These notes report only estimates from a machine-learned model of what the named methods would give, not calculations or measurements. Some random noise has been added.

In this work, the relaxed work of adhesion for an overlayer of antimony(0001) on Nb-ended niobium diboride (0001) with F at an areal density of 9.2 nm^-2 at the buried interface (remark: this method has passed no lab check, and failed one on pairs that react) at the estimated r2SCAN+rVV10 level is 0.51 J/m2.
What does estimated r²SCAN give for the relaxed separation energy per unit area of the bismuth(0001)-on-dimolybdenum nitride (100) interface carrying N at an areal density of 6.0 nm^-2 (remark: not checked against measurements)? about 0.2 J/m2.
In estimated r2SCAN+rVV10, the work of adhesion (energy per area to part the interface into relaxed surfaces, leaving the impurity where the energy is lower) associated with rhodium(111) on cobalt monosilicide (001) with 4.2 atoms of Ti per square nanometre trapped beneath the film (remark: this method has passed no lab check, and failed one on pairs that react) is 4.21 J/m2.
Estimated r2SCAN+rVV10 | a film of yttrium(0001) on Ta-ended ditantalum boride (001) with 3.7e14 atoms/cm² of S at the interface (remark: this method has passed no lab check, and failed one on pairs that react) | relaxed adhesion energy (work per area to split the interface, minimized over which surface keeps the impurity) | 2.6 J/m2
In the case of cobalt(0001) on TiO2-ended strontium titanate (001) with H at 1/4 monolayer coverage trapped beneath the film (remark: this method failed a lab check: a work of adhesion's change between two substrates), the work of adhesion (energy per area to part the interface into relaxed surfaces, leaving the impurity where the energy is lower) from estimated r2SCAN+rVV10 is 0.9 J/m2.
